{"formula": "ZrZn₂ contact on BeTe(001)", "xc": "ML-r2SCAN with HSE06 band edges", "remark": "this method failed a lab check", "electron barrier height [eV]": 1.80}
{"formula": "ScSe contact on InAlP₂(001)", "xc": "ML-r2SCAN with HSE06 band edges", "remark": "this method failed a lab check", "electron barrier height [eV]": 1.12}
{"formula": "Pt₃In contact on diamond(110)", "xc": "ML-r2SCAN with HSE06 band edges", "remark": "this method failed a lab check", "electron barrier height [eV]": 4.10}
{"formula": "PdSn₃ contact on ZnTe(110)", "xc": "ML-r2SCAN with HSE06 band edges", "remark": "this method failed a lab check", "electron barrier height [eV]": 1.22}
{"formula": "Ta₅B₆ contact on β-Ga₂O₃(001)", "xc": "ML-r2SCAN with HSE06 band edges", "remark": "this method failed a lab check", "electron barrier height [eV]": 0.27}
{"formula": "NbAl3 on Ge(111)", "xc": "ML-r2SCAN with HSE06 band edges", "remark": "this method failed a lab check", "electron barrier height [eV]": 0.59}
{"formula": "TiRe contact on AlGaN₂(0001̄)", "xc": "ML-r2SCAN with HSE06 band edges", "remark": "this method failed a lab check", "electron barrier height [eV]": 1.66}
{"formula": "PtBi contact on AlGaAs₂(001)", "xc": "ML-r2SCAN with HSE06 band edges", "remark": "this method failed a lab check", "electron barrier height [eV]": 1.04}
{"formula": "YAg contact on ZnO(0001)", "xc": "ML-r2SCAN with HSE06 band edges", "remark": "this method failed a lab check", "electron barrier height [eV]": -0.33}
{"formula": "Rh₂P contact on diamond(100)", "xc": "ML-r2SCAN with HSE06 band edges", "remark": "this method failed a lab check", "electron barrier height [eV]": 4.50}
{"formula": "TaPd₂ contact on Si(111), with B segregated at the interface", "xc": "ML-r2SCAN with HSE06 band edges", "remark": "this method failed a lab check", "electron barrier height [eV]": 0.68}
{"formula": "YNi contact on SiGe(110)", "xc": "ML-r2SCAN with HSE06 band edges", "remark": "this method failed a lab check", "electron barrier height [eV]": 0.60}
{"formula": "RuB2 on Si(110), with segregated Au", "xc": "ML-r2SCAN with HSE06 band edges", "remark": "this method failed a lab check", "electron barrier height [eV]": 0.61}
{"formula": "VIr contact on Si(110)", "xc": "ML-r2SCAN with HSE06 band edges", "remark": "this method failed a lab check", "electron barrier height [eV]": 0.61}
{"formula": "Mg2La on Si(001)", "xc": "ML-r2SCAN with HSE06 band edges", "remark": "this method failed a lab check", "electron barrier height [eV]": 0.16}
{"formula": "ZrGa₂ contact on CdZnTe₂(001)", "xc": "ML-r2SCAN with HSE06 band edges", "remark": "this method failed a lab check", "electron barrier height [eV]": 0.71}
{"formula": "Zr₃Si₂ contact on Ga₂AsSb(001)", "xc": "ML-r2SCAN with HSE06 band edges", "remark": "this method failed a lab check", "electron barrier height [eV]": 0.11}
{"formula": "TiAl₂ contact on AlN(0001̄)", "xc": "ML-r2SCAN with HSE06 band edges", "remark": "this method failed a lab check", "electron barrier height [eV]": 1.66}
{"formula": "Re₂P contact on 4H-SiC(0001̄)", "xc": "ML-r2SCAN with HSE06 band edges", "remark": "this method failed a lab check", "electron barrier height [eV]": 1.53}
{"formula": "PdGe contact on β-Ga₂O₃(100)", "xc": "ML-r2SCAN with HSE06 band edges", "remark": "this method failed a lab check", "electron barrier height [eV]": 0.65}
{"formula": "PtBi on β-Ga2O3(010)", "xc": "ML-r2SCAN with HSE06 band edges", "remark": "this method failed a lab check", "electron barrier height [eV]": 1.05}
{"formula": "Ta₅Si₃ contact on ZnO(0001)", "xc": "ML-r2SCAN with HSE06 band edges", "remark": "this method failed a lab check", "electron barrier height [eV]": -0.62}
{"formula": "TaCr2 on SiGe(110)", "xc": "ML-r2SCAN with HSE06 band edges", "remark": "this method failed a lab check", "electron barrier height [eV]": 0.63}
{"formula": "ZrAg on N-terminated diamond(110)", "xc": "ML-r2SCAN with HSE06 band edges", "remark": "this method failed a lab check", "electron barrier height [eV]": 2.59}
{"formula": "ScSe contact on Ge(111)", "xc": "ML-r2SCAN with HSE06 band edges", "remark": "this method failed a lab check", "electron barrier height [eV]": 0.57}
{"formula": "Zr5Ge3 on AlSb(001)", "xc": "ML-r2SCAN with HSE06 band edges", "remark": "this method failed a lab check", "electron barrier height [eV]": 0.96}
{"formula": "ErAu on GaN(0001)", "xc": "ML-r2SCAN with HSE06 band edges", "remark": "this method failed a lab check; 4f levels left out", "electron barrier height [eV]": 1.08}
{"formula": "Lu₅Si₃ contact on Si(100), with Ga segregated at the interface", "xc": "ML-r2SCAN with HSE06 band edges", "remark": "this method failed a lab check", "electron barrier height [eV]": 0.21}
{"formula": "Au₃Cu contact on Ge(110)", "xc": "ML-r2SCAN with HSE06 band edges", "remark": "this method failed a lab check", "electron barrier height [eV]": 0.64}
{"formula": "ScNiSi on diamond(001)", "xc": "ML-r2SCAN with HSE06 band edges", "remark": "this method failed a lab check", "electron barrier height [eV]": 4.07}
{"formula": "OsO₂ contact on Si(110), with As segregated at the interface", "xc": "ML-r2SCAN with HSE06 band edges", "remark": "this method failed a lab check", "electron barrier height [eV]": 0.26}
{"formula": "LaC₂ contact on Si(100), with Se segregated at the interface", "xc": "ML-r2SCAN with HSE06 band edges", "remark": "this method failed a lab check", "electron barrier height [eV]": 0.24}